Estimated by a model fitted to DFT

ordered Hf0.5Zr0.5O2 in Pc, titanium–indium defect pair (Ti_Hf–In_Zr), an ordered alloy / ML-estimated hybrid DFT (HSE06) / association energy (Fermi level at the host's own trapped hole's level, energy released on pairing) 0.08 eV
4H-SiC in P63mc, vacancy of C next to interstitial Cu / surrogate hybrid DFT (HSE06) / association energy (Fermi level at the valence band maximum, energy released on pairing) 0.27 eV
zinc-blende GaAs, tin–selenium defect pair (Sn_Ga–Se_As) / estimated hybrid DFT (HSE06) / association energy (Se_As^• + Sn_Ga^• → (Se_As-Sn_Ga)^••, energy released on pairing) -0.48 eV
monoclinic HfO2 in P21/c, Al on Hf's site next to interstitial Fe / ML-hybrid DFT (HSE06) / association energy (neutral pair from neutral constituents, energy released on pairing) 3.86 eV
θ-Al2O3 in C2/m, N on O's site next to Re on Al's site / ML-predicted hybrid DFT (HSE06) / association energy (N_O^× + Re_Al^• → (N_O-Re_Al)^•, energy released on pairing) 1.95 eV
wurtzite GaN in P6_3mc, copper–strontium defect pair (Cu_i–Sr_Ga) / ML-predicted hybrid DFT (HSE06) / association energy (neutral pair from neutral constituents, energy released on pairing) 3.41 eV
tetragonal SrTiO3 in I4/mcm, iron–zirconium defect pair (Fe_i–Zr_Sr) / surrogate hybrid DFT (HSE06) / association energy (Zr_Sr^• + Fe_i^• → (Zr_Sr-Fe_i)^••, energy released on pairing) 0.33 eV
β-Si3N4 in P63/m, Fe on Si's site next to I on N's site / ML-predicted hybrid DFT (HSE06) / association energy (Fe_Si′ + I_N^•• → (Fe_Si-I_N)^•, energy released on pairing) 2.07 eV
cubic InP in F-43m, vanadium interstitial next to a sulfur substitutional on phosphorus / ML-hybrid DFT (HSE06) / association energy (Fermi level at the valence band maximum, energy released on pairing) -1.1 eV
zinc-blende ZnSe, hydrogen–magnesium defect pair (H_i–Mg_Zn) / estimated hybrid DFT (HSE06) / association energy (Fermi level at the valence band maximum, energy released on pairing) 0.17 eV
sinoite (Si2N2O), copper–vacancy defect pair (Cu_i–v_O) / ML-hybrid DFT (HSE06) / association energy (neutral pair from neutral constituents, energy released on pairing) 2.22 eV
wurtzite BeO, sulfur–gallium defect pair (S_O–Ga_Be) / ML-predicted hybrid DFT (HSE06) / association energy (Fermi level at the conduction band minimum, energy released on pairing) 0.44 eV
wurtzite ZnO, zinc–tin defect pair (Zn_i–Sn_Zn) / ML-predicted hybrid DFT (HSE06) / association energy (Sn_Zn^•• + Zn_i^•• → (Sn_Zn-Zn_i)^••••, energy released on pairing) -1.9 eV
m-ZrO2, vanadium interstitial next to a magnesium substitutional on zirconium / surrogate hybrid DFT (HSE06) / association energy (Fermi level at the host's own trapped hole's level, energy released on pairing) 0.36 eV
hexagonal BN, lithium–arsenic defect pair (Li_B–As_B) / ML-hybrid DFT (HSE06) / association energy (As_B^• + Li_B′ → (As_B-Li_B)^×, energy released on pairing) 3.46 eV
rhombohedral LaAlO3 in R-3c, Ca on La's site next to interstitial Li / ML-hybrid DFT (HSE06) / association energy (Ca_La^× + Li_i^• → (Ca_La-Li_i)^•, energy released on pairing) 0.27 eV
C in Fd-3m, germanium–gold defect pair (Ge_C–Au_C) / ML-hybrid DFT (HSE06) / association energy (Au_C′′ + Ge_C^× → (Au_C-Ge_C)′′, energy released on pairing) 0.06 eV
hexagonal La2O3 in P-3m1, yttrium–calcium defect pair (Y_La–Ca_La) / ML-hybrid DFT (HSE06) / association energy (Ca_La^× + Y_La^× → (Ca_La-Y_La)^×, energy released on pairing) 0.17 eV
magnesium oxide MgO in Fm-3m, magnesium–hafnium defect pair (Mg_i–Hf_Mg) / estimated hybrid DFT (HSE06) / association energy (Hf_Mg^• + Mg_i^• → (Hf_Mg-Mg_i)^••, energy released on pairing) 0.46 eV
zinc-blende Si0.5Ge0.5 in F-43m, copper–zinc defect pair (Cu_i–Zn_Ge), an ordered alloy / ML-hybrid DFT (HSE06) / association energy (Zn_Ge′′ + Cu_i^• → (Zn_Ge-Cu_i)′, energy released on pairing) 0.96 eV
diamond cubic Si in Fd-3m, vanadium interstitial next to a lithium interstitial / ML-predicted hybrid DFT (HSE06) / association energy (Fermi level at the conduction band minimum, energy released on pairing) 0.65 eV
C-type Y2O3, sodium–fluorine defect pair (Na_i–F_O) / surrogate hybrid DFT (HSE06) / association energy (F_O′ + Na_i^• → (F_O-Na_i)^×, energy released on pairing) 0.62 eV
cuprite Cu2O, iodine–germanium defect pair (I_O–Ge_Cu) / estimated hybrid DFT (HSE06) / association energy (neutral pair from neutral constituents, energy released on pairing) 1.08 eV
beta-Ga2O3 in C2/m, sodium–beryllium defect pair (Na_i–Be_Ga) / ML-hybrid DFT (HSE06) / association energy (Be_Ga′ + Na_i^• → (Be_Ga-Na_i)^×, energy released on pairing) 1.05 eV